A fitted model's guesses (not simulated directly).

Compound	Functional	Remark	W_sep [J m-2]
Pm-3m SrTiO3 (110)/Fm-3m NaH (100) junction	ML-r2SCAN+rVV10	this method failed a lab check	0.50